Task: estimate the ML-r2SCAN meta-GGA result for the (001) surface of In₃VO₇ (P2₁/c, #14) (from the bulk band edges).
Answer: ionisation energy 7.51 eV

Q: What does ML-HSE06 hybrid DFT give for the (20-1) surface of Li2PdO3 (C2/m) (from the bulk band edges)?
A: The ionisation energy is 6.12 eV.

Task: estimate the ML-HSE06 hybrid DFT result for the (11-2) surface of CsNb(AsO4)2 (C2/m) (from the bulk band edges).
Answer: ionisation energy 9.05 eV

Q: What does ML-r2SCAN+rVV10 give for the (101) surface of Ba₂Al₅As₅ (Pnma, #62) (from the bulk band edges)?
A: The ionisation energy is 3.40 eV.

Q: What does ML-HSE06 hybrid DFT give for the (101) surface of ErTeF (P4/nmm, #129) (from the bulk band edges) (remark: 4f levels left out)?
A: The ionisation energy is 5.57 eV.

Task: estimate the ML-r2SCAN meta-GGA result for the (001) surface of Li₂PtC₂ (P1, #1) (from the bulk band edges).
Answer: ionisation energy 3.28 eV

Q: What does ML-r2SCAN meta-GGA give for the (010) surface of HgBe₂O₃ (Cc, #9) (from the bulk band edges)?
A: The ionisation energy is 6.11 eV.

Q: What does ML-HSE06 hybrid DFT give for the (100) surface of CuTi₂SbO₆ (Pbca, #61) (from the bulk band edges)?
A: The ionisation energy is 5.56 eV.